Estimated by a model fitted to DFT

## hexagonal La (0001) covered by tetragonal Mo<sub>2</sub>B (101)
ML-predicted r2SCAN+rVV10 results
W<sub>sep</sub>: 3.29 J m⁻²

## L12-ordered CuAu<sub>3</sub> (100) covered by orthorhombic TiGe<sub>2</sub> (111)
ML-predicted r2SCAN+rVV10 results
W<sub>sep</sub>: 2.31 J m⁻²

## cubic CaO (100) covered by tetragonal BaTiO<sub>3</sub> (110)
ML-predicted r2SCAN+rVV10 results
W<sub>sep</sub>: 0.75 J m⁻²

## Sr (111)/Mo<sub>2</sub>C (101) interface
ML-predicted r2SCAN+rVV10 results
remark: this method has passed no lab check, and failed one on pairs that react
W<sub>sep</sub>: 2.16 J m⁻²

## Fm-3m HoTe(100) on Pm-3n Mo3Si(100)
ML-predicted r2SCAN+rVV10 results
W<sub>sep</sub>: 2.09 J m⁻²

## cubic Ge (100) covered by chalcopyrite MgGeAs<sub>2</sub> (110)
ML-predicted r2SCAN+rVV10 results
W<sub>sep</sub>: 1.08 J m⁻²

## cubic GaN (110) covered by β-Zr<sub>2</sub>N<sub>2</sub>S (0001)
ML-predicted r2SCAN+rVV10 results
W<sub>sep</sub>: 1.93 J m⁻²

## TaN (11-20) [P-62m] covered by cubic LiZn (110)
ML-predicted r2SCAN+rVV10 results
W<sub>sep</sub>: 2.16 J m⁻²

## orthorhombic YGe (111) covered by CsCl-type TiRe (100)
ML-predicted r2SCAN+rVV10 results
W<sub>sep</sub>: 3.42 J m⁻²

## orthorhombic La<sub>3</sub>TaO<sub>7</sub> (110) covered by cubic ZnSe (111)A
ML-predicted r2SCAN+rVV10 results
W<sub>sep</sub>: 1.02 J m⁻²

## trigonal MgBr<sub>2</sub> (0001) covered by Nowotny–Juza LiZnN (110)
ML-predicted r2SCAN+rVV10 results
W<sub>sep</sub>: 0.3 J m⁻²

## hexagonal Zr (0001) covered by hexagonal YGa<sub>2</sub> (10-11)
ML-predicted r2SCAN+rVV10 results
W<sub>sep</sub>: 2.9 J m⁻²

## Pm-3n Nb3Sn(100) on R-3m RbNdO2(0001)
ML-predicted r2SCAN+rVV10 results
remark: this method failed a lab check: work of separation
W<sub>sep</sub>: 0.53 J m⁻²

## tetragonal NiF<sub>2</sub> (110) covered by rhombohedral RbLaO<sub>2</sub> (0001)
ML-predicted r2SCAN+rVV10 results
W<sub>sep</sub>: 0.32 J m⁻²

## chalcopyrite CuInTe<sub>2</sub> (103) covered by hexagonal MoS<sub>2</sub> (0001)
ML-predicted r2SCAN+rVV10 results
W<sub>sep</sub>: 0.19 J m⁻²

## tetragonal Nb<sub>4</sub>N<sub>5</sub> (100) covered by hexagonal PtSb (10-11)
ML-predicted r2SCAN+rVV10 results
W<sub>sep</sub>: 2.03 J m⁻²